Estimates from a network trained on simulations for real and hypothetical materials:

Na2Ag2PuS4 (C2/m); ML-r2SCAN+rVV10; density-of-states mass of conduction electrons: 11.0 m0
K3As (P63/mmc); ML-r2SCAN+rVV10; density-of-states mass of conduction electrons: 0.149 m0
Rb3TlPb2O8 (P-3m1); ML-r2SCAN; density-of-states mass of conduction electrons: 0.50 m0
Li2BaGeSe2S2 (C2); ML-r2SCAN; density-of-states mass of conduction electrons: 0.51 m0